Machine-learning estimates, not calculations

With ML-predicted r2SCAN+rVV10, we obtain for an YSi$_2$ (101) [I4$_1$/amd]/WC (10-11) [P-6m2] stack a work of separation of 3.2 J/m². Calculations on a LaSe (100) [Fm-3m]/TaRu (110) [P4/mmm] stack with ML-predicted r2SCAN+rVV10 yield a work of separation of 2.3 J/m². With ML-predicted r2SCAN+rVV10, we obtain for a Ti$_3$AlN (100) [Pm-3m]/CaAgAs (10-10) [P-62m] stack (remark: this method failed a lab check: work of separation) a work of separation of 2.4 J/m². With ML-predicted r2SCAN+rVV10, we obtain for NiAl (110) bonded to B-terminated Ta$_2$B (001) (CuAl2 type) (remark: this method has passed no lab check, and failed one on pairs that react) a work of separation of 3.6 J/m². With ML-predicted r2SCAN+rVV10, we obtain for a Cu (111) [Fm-3m]/RuB$_2$ (001) [Pmmn] stack a work of separation of 3.3 J/m². With ML-predicted r2SCAN+rVV10, we obtain for a SnF$_3$ (111) [Fm-3m]/Cs$_2$GeF$_6$ (111) [Fm-3m] stack a work of separation of 0.2 J/m². Calculations on an YSi$_2$ (10-10) [P6/mmm]/TiSi$_2$ (010) [Cmcm] stack with ML-predicted r2SCAN+rVV10 yield a work of separation of 2.6 J/m². With ML-predicted r2SCAN+rVV10, we obtain for R-3m B13C2(0001) on Fddd TiGe2(010) a work of separation of 2.7 J/m². Calculations on a Cu$_3$Au (100) [Pm-3m]/Dy$_2$O$_2$Te (102) [I4/mmm] stack with ML-predicted r2SCAN+rVV10 (remark: this method failed a lab check: work of separation) yield a work of separation of 1.4 J/m². Calculations on a Pa (101) [I4/mmm]/Nb$_5$Te$_4$ (100) [I4/m] stack with ML-predicted r2SCAN+rVV10 yield a work of separation of 1.8 J/m². With ML-predicted r2SCAN+rVV10, we obtain for R-3m LiPb(01-12) on Pm-3m YZn(111) a work of separation of 1.6 J/m². Calculations on a NiSi (111) [Pnma]/LaS (100) [Fm-3m] stack with ML-predicted r2SCAN+rVV10 yield a work of separation of 2.1 J/m². Calculations on a SiO$_2$ (10-10) [P3$_2$21]/AlN (0001)B [P6$_3$mc] stack with ML-predicted r2SCAN+rVV10 yield a work of separation of 3.4 J/m². Calculations on an Ir (110) [Fm-3m]/GeO$_2$ (10-10) [P3$_1$21] stack with ML-predicted r2SCAN+rVV10 (remark: this method failed a lab check: work of separation) yield a work of separation of 3.1 J/m². Calculations on a LiGa (110) [Fd-3m]/Ir$_2$Si (010) [Pnma] stack with ML-predicted r2SCAN+rVV10 yield a work of separation of 3.2 J/m². Calculations on a TmAu (111) [Pm-3m]/BeS (110) [F-43m] stack with ML-predicted r2SCAN+rVV10 (remark: this method failed a lab check: work of separation) yield a work of separation of 1.2 J/m².